# Approximate values from a learned model (not calculations)

crystal & symmetry & functional & elastic shear modulus [GPa] \\
\hline
monoclinic KBiS2 & C2/m, monoclinic & ML-DFT (r2SCAN) & 18.7 \\